Task: estimate the ML-r²SCAN+rVV10 with HSE06 band edges result for hexagonal HfB2(0001) deposited on rhombohedral InSe(0001) (remark: this method failed a lab check).
Answer: n-SBH 0.6 eV

Task: estimate the ML-r²SCAN+rVV10 with HSE06 band edges result for Imma BaAg2(011) on I-42d SiO2(100) (remark: this method failed a lab check).
Answer: n-SBH 2.1 eV

Q: What does ML-r²SCAN+rVV10 with HSE06 band edges give for hexagonal TaSi2(10-10) deposited on tetragonal CuBSe2(101) (remark: this method failed a lab check)?
A: The n-SBH is 1.6 eV.

Q: What does ML-r²SCAN+rVV10 with HSE06 band edges give for tetragonal Ti5Se4(100) deposited on NaCl-type HoN(100) (remark: this method failed a lab check; 4f levels left out)?
A: The n-SBH is -0.1 eV.

Task: estimate the ML-r²SCAN+rVV10 with HSE06 band edges result for face-centered cubic Pt(100) deposited on trigonal CaZn2As2(10-11) (remark: this method failed a lab check).
Answer: n-SBH 0.8 eV

Task: estimate the ML-r²SCAN+rVV10 with HSE06 band edges result for cubic Laves phase NdMg2(100) deposited on tetragonal BaHfN2(001) (remark: this method failed a lab check; 4f levels left out).
Answer: n-SBH 0.2 eV

Q: What does ML-r²SCAN+rVV10 with HSE06 band edges give for Cmcm HfSi2(010) on P63mc Al4SiC4(10-10) (remark: this method failed a lab check)?
A: The n-SBH is 0.6 eV.

Task: estimate the ML-r²SCAN+rVV10 with HSE06 band edges result for tetragonal TiAlN2(001) [rock salt (100)] deposited on orthorhombic Ag3PSe4(010) (remark: this method failed a lab check).
Answer: n-SBH 0.4 eV

Task: estimate the ML-r²SCAN+rVV10 with HSE06 band edges result for Pm-3n V3Si(110) on Fd-3m ZnAl2O4(110) (remark: this method failed a lab check).
Answer: n-SBH 2.1 eV

Q: What does ML-r²SCAN+rVV10 with HSE06 band edges give for fcc Cu(111) deposited on orthorhombic BiVO4(010) (remark: this method failed a lab check)?
A: The n-SBH is 0.4 eV.

Q: What does ML-r²SCAN+rVV10 with HSE06 band edges give for hexagonal WC(10-11) deposited on tetragonal LaCuOSe(101) (remark: this method failed a lab check)?
A: The n-SBH is 1.2 eV.

Q: What does ML-r²SCAN+rVV10 with HSE06 band edges give for Fm-3m Pd(111) on F-43m GaSb(110), fit 2 (remark: this method failed a lab check)?
A: The n-SBH is 0.4 eV.

Q: What does ML-r²SCAN+rVV10 with HSE06 band edges give for tetragonal Mo2N(001) deposited on hexagonal MnTe(11-20) (remark: this method failed a lab check)?
A: The n-SBH is 0.6 eV.

Task: estimate the ML-r²SCAN+rVV10 with HSE06 band edges result for face-centered cubic Pd(110) deposited on tetragonal AgInSe2(110) (remark: this method failed a lab check).
Answer: n-SBH 0.0 eV

Q: What does ML-r²SCAN+rVV10 with HSE06 band edges give for Fm-3m TiC(100) on P-3m1 ZrSe2(0001) (remark: this method failed a lab check)?
A: The n-SBH is 0.1 eV.

Task: estimate the ML-r²SCAN+rVV10 with HSE06 band edges result for face-centered cubic Ag(100) deposited on trigonal PtS2(0001) (remark: this method failed a lab check).
Answer: n-SBH 0.4 eV

Task: estimate the ML-r²SCAN+rVV10 with HSE06 band edges result for body-centered cubic Nb(100) deposited on hexagonal GaS(0001) (remark: this method failed a lab check).
Answer: n-SBH 1.4 eV

Task: estimate the ML-r²SCAN+rVV10 with HSE06 band edges result for Pnma Nb2C(011) on P21/c Sr3WO6(001) (remark: this method failed a lab check).
Answer: n-SBH 0.4 eV

Q: What does ML-r²SCAN+rVV10 with HSE06 band edges give for Cmcm HfGe2(021) on Pnma LaYO3(100) (remark: this method failed a lab check)?
A: The n-SBH is 2.8 eV.

Task: estimate the ML-r²SCAN+rVV10 with HSE06 band edges result for I4/mcm Ta2B(101) on Pnma YScO3(001) (remark: this method failed a lab check).
Answer: n-SBH 2.5 eV

Q: What does ML-r²SCAN+rVV10 with HSE06 band edges give for P63/mmc Er(10-10) on R-3c AlF3(01-12) (remark: this method failed a lab check; 4f levels left out)?
A: The n-SBH is 2.5 eV.

Q: What does ML-r²SCAN+rVV10 with HSE06 band edges give for Im-3m Fe(110) on Cmc21 Al4CO4(110) (remark: this method failed a lab check)?
A: The n-SBH is 2.4 eV.

Q: What does ML-r²SCAN+rVV10 with HSE06 band edges give for orthorhombic Ru2Si(001) deposited on tetragonal InGaAs2(100) [zincblende (110)] (remark: this method failed a lab check)?
A: The n-SBH is -0.1 eV.

Q: What does ML-r²SCAN+rVV10 with HSE06 band edges give for hexagonal NbN(10-10) deposited on cubic BaSnO3(100), lattice match 3 (remark: this method failed a lab check)?
A: The n-SBH is -0.2 eV.